amorphous Fe77B10W13
functional: ML-r²SCAN
remark: a learned potential made the glass
formation energy per atom: 0.18 eV per atom

amorphous As₃₇Sb₂₂Ge₃₂S₉
functional: ML-r²SCAN+rVV10
remark: a learned potential made the glass
formation energy per atom: 0.08 eV per atom

amorphous 76.5BaO–23.5B₂O₃ (mol%)
functional: ML-r²SCAN+rVV10
remark: a learned potential made the glass
formation energy per atom: -2.98 eV per atom

amorphous Hf₀.₅₃Nb₀.₄₇O₁.₉₇₇N₀.₁₇₂
functional: ML-r²SCAN+rVV10
remark: a learned potential made the glass
formation energy per atom: -3.16 eV per atom

amorphous 66.3TeO₂–16.3Al₂O₃–17.4SiO₂ (mol%)
functional: ML-r²SCAN+rVV10
remark: a learned potential made the glass
formation energy per atom: -1.88 eV per atom

amorphous Mo₅₃In₁₉Se₂₈
functional: ML-r²SCAN+rVV10
remark: a learned potential made the glass
formation energy per atom: -0.03 eV per atom

Mg₃₇Ca₅₀Zr₁₃ glass
functional: ML-r²SCAN
remark: a learned potential made the glass
formation energy per atom: 0.08 eV per atom

amorphous C₉₄H₆ (2.588 g/cm3)
functional: ML-r²SCAN+rVV10
remark: a learned potential made the glass
formation energy per atom: 0.57 eV per atom

amorphous Bi42Nb29La29 oxide
functional: ML-r²SCAN+rVV10
remark: a learned potential made the glass
formation energy per atom: -2.58 eV per atom

amorphous La41Sn35Hf24 oxynitride with 24% N
functional: ML-r²SCAN+rVV10
remark: a learned potential made the glass
formation energy per atom: -2.61 eV per atom

amorphous C₉₇Al₃ (2.103 g/cm3)
functional: ML-r²SCAN+rVV10
remark: a learned potential made the glass
formation energy per atom: 0.56 eV per atom

amorphous 17.5Bi₂O₃–35.1TiO₂–35.1SiO₂–12.3La₂O₃ (mol%)
functional: ML-r²SCAN+rVV10
remark: a learned potential made the glass
formation energy per atom: -2.87 eV per atom

Ni₇₆Na₂₁P₃ glass
functional: ML-r²SCAN
remark: a learned potential made the glass
formation energy per atom: 0.19 eV per atom

amorphous Ge₃₆Te₃₈Se₂₆
functional: ML-r²SCAN+rVV10
remark: a learned potential made the glass
formation energy per atom: -0.04 eV per atom

amorphous Si35Ca31Al22B12 oxynitride with 62% N
functional: ML-r²SCAN+rVV10
remark: a learned potential made the glass
formation energy per atom: -1.96 eV per atom

Ni₃₄Fe₃₈B₂₈ glass
functional: ML-r²SCAN
remark: a learned potential made the glass
formation energy per atom: -0.06 eV per atom

amorphous 52.8TiO₂–12.4La₂O₃–19.1BaO–15.7ZrO₂ (mol%)
functional: ML-r²SCAN+rVV10
remark: a learned potential made the glass
formation energy per atom: -3.52 eV per atom

amorphous N₅₃Si₃₁H₁₆ (2.571 g/cm3)
functional: ML-r²SCAN+rVV10
remark: a learned potential made the glass
formation energy per atom: -0.94 eV per atom

amorphous Si₇Se₇₁S₂₂
functional: ML-r²SCAN+rVV10
remark: a learned potential made the glass
formation energy per atom: -0.01 eV per atom

amorphous Ge₂₅As₅₃Te₂₂
functional: ML-r²SCAN+rVV10
remark: a learned potential made the glass
formation energy per atom: 0.10 eV per atom

amorphous 33.9Ta₂O₅–28Y₂O₃–30.5HfO₂–7.6La₂O₃ (mol%)
functional: ML-r²SCAN+rVV10
remark: a learned potential made the glass
formation energy per atom: -3.52 eV per atom

amorphous Si₀.₇₇B₀.₂₃O₁.₄₁₈N₀.₃₁₁
functional: ML-r²SCAN+rVV10
remark: a learned potential made the glass
formation energy per atom: -2.47 eV per atom

amorphous Si₄₁H₂₅Cu₃₄ (2.721 g/cm3)
functional: ML-r²SCAN+rVV10
remark: a learned potential made the glass
formation energy per atom: 0.23 eV per atom

amorphous Ga5Te95
functional: ML-r²SCAN+rVV10
remark: a learned potential made the glass
formation energy per atom: 0.08 eV per atom

amorphous 79SnO₂–14ZnO–7WO₃ (mol%)
functional: ML-r²SCAN+rVV10
remark: a learned potential made the glass
formation energy per atom: -1.76 eV per atom

amorphous Ge₃₄Sb₁₄Se₅₂
functional: ML-r²SCAN+rVV10
remark: a learned potential made the glass
formation energy per atom: -0.13 eV per atom

amorphous 55In₂O₃–24.8TeO₂–20.2TiO₂ (mol%)
functional: ML-r²SCAN+rVV10
remark: a learned potential made the glass
formation energy per atom: -1.95 eV per atom

amorphous 72.6ZrO₂–23.6Nb₂O₅–3.8Al₂O₃ (mol%)
functional: ML-r²SCAN+rVV10
remark: a learned potential made the glass
formation energy per atom: -3.31 eV per atom

amorphous Al₁₄Se₈₆
functional: ML-r²SCAN+rVV10
remark: a learned potential made the glass
formation energy per atom: -0.19 eV per atom

Ga₆₂B₁₇Zr₁₆Ta₅ glass
functional: ML-r²SCAN
remark: a learned potential made the glass
formation energy per atom: -0.14 eV per atom

amorphous 63.5ZnO–30.7GeO₂–5.8In₂O₃ (mol%)
functional: ML-r²SCAN+rVV10
remark: a learned potential made the glass
formation energy per atom: -1.67 eV per atom

amorphous 77.3SiO₂–22.7In₂O₃ (mol%)
functional: ML-r²SCAN+rVV10
remark: a learned potential made the glass
formation energy per atom: -2.53 eV per atom